Estimates for ideal, clean interfaces

Compound & Theory & Remark & Work of separation [J/m²] \\
\hline
ZnSb₂O₆(101)/K₂Se(111) junction & ML-predicted r2SCAN+rVV10 & - & 0.96 \\
I4/mmm TiAl3(112) on Pm-3m ZrRh3(110) & ML-predicted r2SCAN+rVV10 & - & 4.7 \\
Pnma IrSi(101) on P4/mmm MnAl(001) & ML-predicted r2SCAN+rVV10 & - & 3.66 \\
P4/nmm BaZrN2(001) on Immm Sr2PdO3(001) & ML-predicted r2SCAN+rVV10 & - & 1.11 \\
ThN(100)/Pt(100) junction & ML-predicted r2SCAN+rVV10 & - & 4.14 \\
Ni₃P(101)/Cu₃Ge(001) junction & ML-predicted r2SCAN+rVV10 & - & 2.63 \\
LuPd(110)/cubic ZnS(110) junction & ML-predicted r2SCAN+rVV10 & this method failed a lab check: work of separation & 1.63 \\
Al(001) in contact with β-silicon nitride-structured Si₃N₄(101̄0) & ML-predicted r2SCAN+rVV10 & this method failed its lab check & 2.36 \\
I4/mcm W2B(101) on Pm-3m NdCd(110) & ML-predicted r2SCAN+rVV10 & - & 3.3 \\
Be(0001)/Cr₂AlC(0001) junction & ML-predicted r2SCAN+rVV10 & - & 4.95 \\
ZnSiAs₂(110)/ScAuSn(110) junction & ML-predicted r2SCAN+rVV10 & - & 1.54 \\
PtSi(101)/SrZn₂P₂(0001) junction & ML-predicted r2SCAN+rVV10 & this method failed a lab check: work of separation & 1.44 \\
CuAu(101) in contact with Al-ended Ti₂AlN(0001) & ML-predicted r2SCAN+rVV10 & this method has passed no lab check, and failed one on pairs that react & 3.06 \\
Pm-3m Ti3InN(111) on Pnma LaYO3(110) & ML-predicted r2SCAN+rVV10 & this method failed a lab check: work of separation & 2.05 \\
NbIr₃(100)/Bi₂TeO₆(010) junction & ML-predicted r2SCAN+rVV10 & this method failed a lab check: work of separation & 3.17 \\
W₂C(111)/NiB(111) junction & ML-predicted r2SCAN+rVV10 & - & 4.07 \\
TaSi₂(101̄0)/Si(111) junction & ML-predicted r2SCAN+rVV10 & this method failed a lab check: work of separation & 3.04 \\
Rb₂PtCl₆(110)/SrTiO₃(100) junction & ML-predicted r2SCAN+rVV10 & - & 0.29 \\
SrHg(111)/NiS(101̄1) junction & ML-predicted r2SCAN+rVV10 & - & 2.47 \\
Cd(0001) in contact with Al-ended V₂AlC(0001) & ML-predicted r2SCAN+rVV10 & this method has passed no lab check, and failed one on pairs that react & 1.42 \\
Bi₂Ru₂O₇(111)/MnPd(110) junction & ML-predicted r2SCAN+rVV10 & - & 2.47 \\
BaPd(010)/HoTl(111) junction & ML-predicted r2SCAN+rVV10 & - & 1.34 \\
Fm-3m Cu(111) on Fm-3m Cs2TeBr6(111) & ML-predicted r2SCAN+rVV10 & this method failed a lab check: work of separation & 0.74 \\
TbHg(110)/CoSi₂(111) junction & ML-predicted r2SCAN+rVV10 & - & 2.64 \\
P6/mmm ScB2(11-20) on Pm-3m YAg(111) & ML-predicted r2SCAN+rVV10 & - & 2.88 \\
R-3m MgAl2Se4(0001) on R-3m CuInO2(01-12) & ML-predicted r2SCAN+rVV10 & - & 0.4 \\
La₂Pd₂O₅(100)/SrMoO₄(101) junction & ML-predicted r2SCAN+rVV10 & - & 1.25 \\
PtSn₂(111)/CaCd₂As₂(101̄1) junction & ML-predicted r2SCAN+rVV10 & this method failed a lab check: work of separation & 0.77 \\
Fm-3m ScSe(100) on Fm-3m HfN(100) & ML-predicted r2SCAN+rVV10 & - & 0.89 \\
Te₂O₅(001)/Na₃Sb(0001) junction & ML-predicted r2SCAN+rVV10 & - & 1.47 \\
TiAl₃(101)/MnGa(001) junction & ML-predicted r2SCAN+rVV10 & - & 3.5 \\
Hf₂S(0001)/W₂C(010) junction & ML-predicted r2SCAN+rVV10 & - & 5.21 \\